About these data: all values are estimated by a machine-learned model of the named method and are neither calculated nor measured. Some random noise has been added.

The binding energy Eb (positive if bound) for neutral defects that estimated HSE06 assigns to the Cu(i)-Nb(Si) complex in diamond cubic Si (Fd-3m) is about 0.9 eV.
In estimated HSE06, the binding energy for neutral pair from neutral constituents (energy released on pairing) associated with Nb on a lattice site paired with F at an interstitial site in diamond-cubic germanium (Fd-3m) is 2.1 eV.
Using estimated HSE06, we find that the binding energy (positive if they attract) (between neutral defects) for interstitial Cr next to interstitial Ni in zinc-blende SiGe (F-43m, an ordered alloy) is about 0.88 eV.
As for the Zn2V cluster in diamond cubic Si (Fd-3m) after capturing the Pt_i defect, the trapping energy (energy released when the neutral cluster binds one more neutral interstitial) with estimated HSE06 comes out at 3.9 eV.
For the E$_b$ (> 0 is attractive) for neutral pair from neutral constituents for Mo on Si's site next to Zn on Si's site in diamond cubic Si (Fd-3m), the estimated HSE06 value is 0.37 eV.
Note that the estimated HSE06 total binding energy (neutral cluster relative to all its separate neutral parts, positive if bound) for the vacancy-dopant cluster CAlV in diamond cubic Si is 1.7 eV.
Evaluating the binding energy (positive if they attract) (between neutral defects) for a fluorine–silver defect pair (F_Si–Agᵢ) in zinc-blende Si₀.₅Ge₀.₅ (an ordered alloy) with estimated HSE06 gives 2.7 eV.
The association energy (neutral defects, positive = bound) that estimated HSE06 assigns to the complex formed by sodium substituting for silicon and aluminum substituting for silicon in zinc-blende SiGe (an ordered alloy) is 0.7 eV.
In estimated HSE06, the binding energy of the added interstitial associated with the Pd interstitial held at the vacancy-dopant cluster TeV in diamond-cubic Ge (remark: all defects neutral) is 2.8 eV.
Applied to Zn at an interstitial site paired with Al at an interstitial site (Znᵢ–Alᵢ) in diamond cubic silicon (Fd3̄m), estimated HSE06 gives the binding energy Eb (positive if bound) for neutral pair from neutral constituents as 0.99 eV.
What does estimated HSE06 give for the binding energy (> 0 is attractive) for neutral defects of the Pt–Mn complex (Pt_Ge–Mn_i) in α-Ge? 1.7 eV.
Our estimated HSE06 estimate of the association energy for neutral defects (energy cost of separating the pair) for a Zr–W defect pair (Zr<sub>i</sub>–W<sub>i</sub>) in diamond cubic Si is 1.0 eV.
Applied to an O–Ta defect pair (O<sub>Si</sub>–Ta<sub>i</sub>) in diamond cubic silicon, estimated HSE06 gives the complex binding energy for neutral defects (isolated defects minus complex) as 2.26 eV.
What does estimated HSE06 give for the pairing energy for neutral defects (energy cost of separating the pair) of interstitial Fe next to interstitial Fe in zinc-blende SiGe (F-43m, an ordered alloy)? 1.1 eV.
Estimated E_bind (neutral defects, positive = bound) for a Co_Si-Ta_Ge pair in zinc-blende Si0.5Ge0.5 (No. 216, ordered alloy structure) (estimated HSE06): 2.2 eV.
[estimated HSE06] The E_bind (neutral pair from neutral constituents, energy cost of separating the pair) for the Br–Ba complex (BrSi–BaSi) in diamond cubic Si (Fd-3m, cubic) is about 3.2 eV.
